Machine-learning estimates, not calculations

| compound | theory | remark | work of separation [J/m²] |
|---|---|---|---|
| SrS(100) [Fm-3m]/Sr4P2O(001) [I4/mmm] stack | estimated r2SCAN+rVV10 | - | 0.53 |
| Ti(10-10) [P6_3/mmc]/CsN3(110) [I4/mcm] stack | estimated r2SCAN+rVV10 | this method failed a lab check: work of separation | 0.77 |